Properties predicted by machine learning:

## La3ScNi4 [Pm], (10-1) surface
ML-DFT-r2SCAN results
γ_surf: 0.93 J/m^2

## Tl(0001)/corundum-structured Al₂O₃(0001) interface
ML-r²SCAN+rVV10 with HSE06 band edges results
electron injection barrier: 4.79 eV

## tetragonal Ga₁₂InZnMg₆ [I4̄2m], v_{Mg}[0] center, Mg-rich limit
ML-DFT-r2SCAN results
formation enthalpy: 0.65 eV

## monoclinic Rh₁₁Rb₃S₁₈ [C2/m], T/K = 300
ML-DFT-r2SCAN results
isotopically pure lattice thermal conductivity: 3.01 W/m-K

## YNb3Se6 [P63/mcm], Se and Y on each other's sites, charge: 0
ML-r²SCAN+rVV10 results
ΔE for site exchange of a nearby atom pair: 6.52 eV

## tetragonal SnAl₂ZnN₄ [I4̄2m]
ML-DFT-HSE06 results
predicted Eg: 3.02 eV

## Al6MoO12 [R-3]
ML-DFT-r2SCAN results
incompressibility: 237 GPa

## amorphous Al55Hf45 oxynitride with 55% N
ML-r²SCAN with HSE06's shift results
remark: a learned potential made the glass; this method failed a lab check
predicted E_Tauc: 3.64 eV

## rhombohedral Co₈Hf₃Sc [R3m]
ML-DFT-r2SCAN results
plasma frequency: 2.89 eV

## monoclinic Y₂MoO₆(100)/γ-AgI(111)B heterointerface
ML-r²SCAN+rVV10 with HSE06 band edges results
valence-band offset (Y₂MoO₆ minus AgI): -1.29 eV

## hexagonal Zn₃ScLa₂ [P6₃/mmc]
ML-DFT-r2SCAN results
predicted Eg: 0.00 eV

## orthorhombic CaZrO₃(001) covered by tetragonal La₂O₂Te(101)
ML-r²SCAN+rVV10 results
remark: this method failed a lab check
interface separation energy: 0.94 J/m^2

## Bi2NiSiS6 [Pnma]
ML-G0W0 with spin-orbit coupling results
predicted Eg: 1.59 eV

## MgZn4S5 [P3m1]
ML-DFT-HSE06 results
ε∞: 4.83

## tetragonal SnZnNa₂Se₄ [I4̄]
ML-HSE06, on the structure from r²SCAN results
ε∞: 4.85

## trigonal Ti₈TaHf₃(112̄3) surface [P3m1]
ML-DFT-r2SCAN results
DFT-r2SCAN adsorption energy of atomic sulfur: -3.88 eV

## amorphous SiO₂/HfO₂ with a mixed-oxide dipole layer (75% Mo, 25% Al)
ML-DFT-r2SCAN results
remark: a learned potential made the glass; this method failed a lab check; the HfO2 is largely crystalline
threshold voltage shift ΔVth: -0.076 V

## monoclinic RaSeO₃ [Cc]
ML-DD-RSH-CAM with spin-orbit coupling results
predicted Eg: 6.75 eV

## monoclinic Nb₃Mg₅Ca₁₀N₁₅ [P2₁]
ML-DFT-r2SCAN results
ε∞: 5.28

## junction between CdSe and InAsSb (6.25% Sb) grown on ZnTe(001)
ML-HSE06 + SOC results
remark: this method failed a lab check
conduction-band offset (InAs₀.₉₃₇₅Sb₀.₀₆₂₅ minus CdSe): -0.28 eV

## monoclinic Ta₁₃Ca₂O₂₂ [P2₁]
ML-r²SCAN+U results
modulus of rigidity (G): 94 GPa

## amorphous Hf57Al28Zr15 oxide
ML-r²SCAN+rVV10 results
remark: a learned potential made the glass
formation energy E_f: -3.59 eV per atom

## monoclinic ScCeRbKS₄ [C2/c]
ML-r²SCAN+rVV10 results
electron effective mass: 1.26 m_0

## rhombohedral TaMn₃S₆(0001) surface [R3̄]
ML-DFT-r2SCAN results
E_ads of CO (r2SCAN): -0.79 eV

## monoclinic Ga₂Cu₄Ca₃ [C2/m]
ML-DFT-r2SCAN results
formation enthalpy: -0.27 eV per atom

## TlAgAl2Ge2O8 [R3], temperature: 300
ML-DFT-r2SCAN results
isotopically pure average lattice thermal conductivity at room temperature (r2SCAN, BTE): 1.01 W/m-K

## PtGa₂/ZnO(101̄0) metal-semiconductor junction
ML-DFT-r2SCAN results
interfacial energy: 0.94 J/m^2

## triclinic KRb₄Fr₃F₈ [P1]
ML-DFT-r2SCAN results
electron effective mass: 0.44 m_0

## monoclinic Bi₂K₂PoO₆ [C2/m]
ML-DFT-r2SCAN results
hole effective mass mp*: 2.46 m_0

## cubic boracite Mg₃B₇O₁₃Cl
ML-DFT-HSE06 results
predicted Eg: 7.95 eV

## tetragonal RuAg₂F₆(110) surface [P4₂/mnm], from the bulk band edges
ML-DFT-HSE06 results
ionization energy: 7.62 eV

## monoclinic V₃YO₉ [C2/c]
ML-r²SCAN+rVV10 results
incompressibility: 32.4 GPa